Output of a DFT surrogate for known or invented materials (not first-principles results):

With ML-r2SCANh, we obtain for Na3Li3Zn8Sb2S16 [P1] (remark: without LO-TO splitting) a highest phonon wavenumber at q = 0 (without LO–TO splitting) of 414 1/cm.
Calculations on Li2HgZn2Si2Te8 [P-4] (temperature: 300) with ML-r²SCAN yield an isotopically pure average lattice thermal conductivity at 300 K (r2SCAN, BTE) of 1.69 W/mK.
With ML-r²SCAN, we obtain for La6CuAg5 [Cmmm] an elastic shear modulus of 17.8 GPa.
With ML-r2SCAN+rVV10, we obtain for amorphous (ZnO)0.693(Ta2O5)0.163(Ga2O3)0.144 (remark: a learned potential made the glass) a Young's modulus (Y) of 93 GPa.
Calculations on SrSc9TiO15(BO3) [P63/m] with ML-r²SCAN yield an isotopically pure average lattice thermal conductivity at 300 K (r2SCAN, BTE) of 2.88 W/mK.
With ML-r²SCAN, we obtain for CaRh2Si2 [I4/mmm] a ΔH_f of -1.05 eV atom⁻¹.
With ML-r²SCAN, we obtain for amorphous Zn58Al36Te6 oxide (remark: a learned potential made the glass) a static dielectric constant of 11.1.
With ML-r²SCAN, we obtain for the (0001) surface of Mg2PtAu [P63/mmc] a work function φ of 3.64 eV.
Calculations on MgHg5Te3Se4 [Amm2] with ML-HSE yield a predicted band gap E_g of 0.27 eV.
Calculations on the Cd0.9375Zn0.0625Se/In0.25Al0.75As0.5625Sb0.4375 heterojunction, pseudomorphic on In0.25Al0.75As(001) with ML-HSE06 + SOC (remark: this method failed a lab check) yield a valence band step from In0.25Al0.75As0.5625Sb0.4375 to Zn0.0625Cd0.9375Se of -1.02 eV.
With ML-r²SCAN, we obtain for a (001)-oriented Na2Sc3NbC6S surface [C2/m] a surface energy σ of 0.43 J/m2.
Calculations on Fe6Ga2B [P-62m] with ML-r²SCAN yield an elastic shear modulus of 74 GPa.
Calculations on AlGeO(BO3) [Pnma] (temp. 300 K) with ML-r²SCAN yield a lattice contribution to thermal conductivity in the isotopically pure limit of 10.8 W/mK.
Calculations on a (0001)-oriented ZrMn3C2 surface [P-3m1] with ML-r²SCAN yield a hydrogen adsorption energy calculated with the r²SCAN functional of -0.92 eV.
With ML-r²SCAN, we obtain for LiCa3 [Pm-3m] a compression modulus of 16.1 GPa.
With ML-r²SCAN, we obtain for a (211)-oriented ordered Ba0.5Sr0.5TiO3 surface [Fm-3m] a surface energy σ of 1.17 J/m2.
With ML-r²SCAN, we obtain for the (231) surface of FeV4 [I4/m] a work function φ of 3.95 eV.
With ML-r²SCAN, we obtain for Rb3ThF7 [Cm] a predicted band gap E_g of 6.72 eV.
With ML-r²SCAN, we obtain for Sc11SnP3Se3S2 [I4/m] a ΔH_f of -1.58 eV atom⁻¹.
Calculations on a (0001)-oriented CsK2Cu3Sb2 surface [R-3m] with ML-r²SCAN yield an oxygen adsorption energy calculated with the r²SCAN functional of 0.70 eV.
Calculations on the Ga0.5625Al0.4375Sb/GaSb0.4375As0.5625 heterojunction, pseudomorphic on GaSb(001) with ML-HSE06 + SOC (remark: this method failed a lab check) yield a valence band step from GaAs0.5625Sb0.4375 to Al0.4375Ga0.5625Sb of -0.09 eV.
Calculations on Si/Si0.40625Ge0.59375 on Si0.21875Ge0.78125(001) with ML-HSE06 + SOC (remark: this method failed a lab check) yield a valence band step from Si0.40625Ge0.59375 to Si of -0.29 eV.
Calculations on the Cu3Au(111)–SrMoO4(001) interface with ML-r2SCAN+rVV10 (remark: this method failed a lab check) yield an interfacial cleavage energy of 0.56 J/m2.
With ML-r²SCAN, we obtain for a neutral Zr monovacancy in Zr4Cu3 [P6/mmm] (Zr-rich chemical potentials) a defect formation enthalpy ΔH_f of 2.32 eV.
Calculations on amorphous (SnO2)0.709(HfO2)0.233(Al2O3)0.058 with ML-r²SCAN (remark: a learned potential made the glass) yield a static dielectric constant of 14.9.
Calculations on a Mg2Si(111)/Ga2AsP(100) [zincblende (110)] junction with ML-r2SCAN+rVV10 with HSE06 band edges yield a valence band step from Ga2AsP to Mg2Si of 0.25 eV.
Calculations on antisite Al on the Se sublattice in Al5Ag3Se6S3 [P-1] with ML-r2SCAN with HSE06 band edges (remark: further charges may be stable) yield a (+1/0) donor level above the valence band of 1.32 eV.
With ML-r²SCAN, we obtain for a ZrNi3 contact on BAs(110) an interfacial energy γ of 1.04 J/m2.
With ML-r²SCAN, we obtain for Ba2V2O7 [C2/c] (temp. 300 K) a lattice contribution to thermal conductivity in the isotopically pure limit of 0.97 W/mK.
Calculations on Y2GeO5 [C2/c] with ML-HSE yield an electronic part of the relative permittivity (ε_el) of 3.24.
With ML-r²SCAN, we obtain for a (110)-oriented ordered Cs0.5RbLi0.5O surface [Pnnm] a valence band maximum below the vacuum level of 1.75 eV.
With ML-r²SCAN, we obtain for a (001)-oriented Rb2NaLiHfO4 surface [P-1] a surface energy σ of 0.41 J/m2.